- TiAlPd2W7 in P4/n, (101) surface: an ML model of the study of adsorption in HSE06+D4 (starting from r2SCAN's structures) adsorption energy of S by HSE06+D4 -3.25 eV
- InP5 in P2_1/m, no. 11, (001) surface plane: ML-RPBE adsorption energy of H by RPBE 0.39 eV